Estimates, from a fitted model

Near room temperature, the ML-estimated index n of V0.05Cd0.95F2 is 1.59.

Near room temperature, the ML-estimated volume per atom of Tb3Cr3FeTe4Se6 is 23 Å³/atom.

Near room temperature, the ML-estimated bulk modulus of Pd2AsC is 95 GPa.

Near room temperature, the ML-estimated energy of formation of Cu3AuSe2 is -0.14 eV per atom.